Machine-learning estimates, not calculations

ML-predicted r2SCAN+rVV10 gives α-Th (110) on a tetragonal barium titanate (110) substrate (remark: this method failed a lab check: work of separation) a separation work of 2.24 J m⁻². ML-predicted r2SCAN+rVV10 gives β-WP2 (111) on a hexagonal boron nitride (0001) substrate (remark: this method failed a lab check: work of separation) a separation work of 0.32 J m⁻². ML-predicted r2SCAN+rVV10 predicts that orthorhombic SrSi6N8 (100) on a layered antiperovskite Na4OI2 (001) substrate has a separation work of 0.54 J m⁻². ML-predicted r2SCAN+rVV10 predicts that perovskite lanthanum rhodate (100) on a rhombohedral bismuth ferrite (11-20) substrate has a separation work of 3.08 J m⁻². ML-predicted r2SCAN+rVV10 gives oP10-CrB4 (001) on a tantalum nitride (10-10) (P-62m) substrate a separation work of 4.18 J m⁻². ML-predicted r2SCAN+rVV10 predicts that cubic Laves phase NdPt2 (110) on an orthorhombic antiperovskite Ca3AsN (100) substrate (remark: this method failed a lab check: work of separation) has a separation work of 1.77 J m⁻². ML-predicted r2SCAN+rVV10 gives Pm-3m CoAl(110) on P42/nmc Nb4O5(100) a separation work of 3.46 J m⁻². ML-predicted r2SCAN+rVV10 gives cubic ZrRh3 (111) on a CsCl-type NdHg (111) substrate a separation work of 3.24 J m⁻². ML-predicted r2SCAN+rVV10 predicts that hexagonal beryllium (0001) on a thortveitite-type indium disilicate (110) substrate (remark: this method failed a lab check: work of separation) has a separation work of 1.35 J m⁻². ML-predicted r2SCAN+rVV10 gives R-3m Bi(01-12) on Cmcm CsCuO(110) (remark: this method failed a lab check: work of separation) a separation work of 0.28 J m⁻². ML-predicted r2SCAN+rVV10 gives tetragonal PrSF (001) on a cubic germanium (100) substrate a separation work of 0.89 J m⁻². ML-predicted r2SCAN+rVV10 predicts that α-Pt2Si (112) on a NaCl-type sodium hydride (100) substrate (remark: this method failed a lab check: work of separation) has a separation work of 1.11 J m⁻². ML-predicted r2SCAN+rVV10 gives bcc potassium (111) on a hexagonal Ti2AlC (0001) substrate a separation work of 0.92 J m⁻². ML-predicted r2SCAN+rVV10 gives rhombohedral PtTe (0001) on a hexagonal Sc5Si3 (0001) substrate a separation work of 1.86 J m⁻². ML-predicted r2SCAN+rVV10 predicts that hexagonal strontium (10-10) on a rhombohedral diyttrium carbide (0001) substrate has a separation work of 1.12 J m⁻². ML-predicted r2SCAN+rVV10 gives tetragonal Mn2Au (103) on a cubic chromium nitride (100) substrate (remark: this method failed a lab check: work of separation) a separation work of 1.96 J m⁻². ML-predicted r2SCAN+rVV10 gives L12 VIr3 (111) on a hexagonal Pt2Si3 (0001) substrate a separation work of 3.63 J m⁻². ML-predicted r2SCAN+rVV10 predicts that Cmcm LaRh(111) on P-3m1 MgAl2C2(0001) (remark: this method failed a lab check: work of separation) has a separation work of 1.61 J m⁻². ML-predicted r2SCAN+rVV10 gives tetragonal molybdenum dioxide (100) on a cubic BaMoO3 (100) substrate a separation work of 1.75 J m⁻². ML-predicted r2SCAN+rVV10 predicts that rock-salt thorium monophosphide (100) on a tetragonal TaMoN (001) substrate has a separation work of 1.37 J m⁻². ML-predicted r2SCAN+rVV10 predicts that Cmc21 ZrGeTe4(010) on P-4m2 InGaSb2(100) [zincblende (110)] has a separation work of 0.23 J m⁻². ML-predicted r2SCAN+rVV10 predicts that Fd-3m LaRh2(111) on R-3m NaScO2(0001) (remark: this method failed a lab check: work of separation) has a separation work of 1.83 J m⁻². ML-predicted r2SCAN+rVV10 gives CuAu (101) bonded to magnesium diboride (10−11) (remark: this method has passed no lab check, and failed one on pairs that react) an ideal work of separation (W_sep) of 2.55 J m⁻². ML-predicted r2SCAN+rVV10 gives tetragonal magnesium fluoride (110) on an orthorhombic InGaN2 (010) [wurtzite (10-10)] substrate a separation work of 0.59 J m⁻².